Neither calculated nor measured, every value below is a machine-learned model's estimate of what the named method would find. Some random noise has been added.

We report the estimated r²SCAN dopant segregation energy for the NiSi2/Ge(001) heterointerface hosting the zinc interstitial (remark: an idealized interface) as -2.65 eV.
The binding energy (positive if they attract) (between neutral defects) that estimated HSE06 assigns to the (C_Ge + Se_Ge) complex in Ge is 0.8 eV.
Result for the Ni$_{Ge}$–Ru$_{Ge}$ complex in zinc-blende GeSi (compositionally ordered alloy), estimated HSE06 level, association energy (neutral defects, positive = bound): 0.4 eV.
In estimated r2SCAN+rVV10, the work of separation after relaxation associated with a film of Fe(110) on Pt-ended PtCoO2(0001) with 1/4 ML of fluorine at the interface (remark: this method has passed no lab check, and failed one on pairs that react) is 3.44 J/m2.
For a complex of substitutional In and substitutional Nb (In_Ge–Nb_Ge) in α-Ge, the estimated HSE06 binding energy of the complex for neutral defects (positive if bound) is 0.21 eV.
For nitrogen at an interstitial site at the Ta0.9Nb0.1O2.5/Si(001) interface (remark: an idealized interface; a learned potential made the glass), estimated r²SCAN gives the dopant segregation energy as about -0.9 eV.
For the Ba(110)/Zr-ended ZrB2(0001) boundary decorated with an amount of sulfur equivalent to 0.50 ML (remark: not checked against measurements), we find the estimated r²SCAN relaxed work of separation (cost per unit area of detaching the film, with the impurity on the more favourable face) to be 1.6 J/m2.
For the Ni_Si–S_Si complex in silicon-I, the estimated HSE06 complex binding energy for neutral defects (positive if bound) is about 2.3 eV.
The estimated HSE06 data give the pair binding energy for neutral pair from neutral constituents (positive if bound) for a W_Ge-Co_Si pair in zinc-blende Si0.5Ge0.5 (F-43m, long-range-ordered alloy) as 1.3 eV.
Based on estimated HSE06, the neutral-interstitial binding energy for the complex formed when the hydrogen interstitial joins a cluster of one Ga substituted next to a vacancy in diamond cubic silicon is estimated at about 2.84 eV.
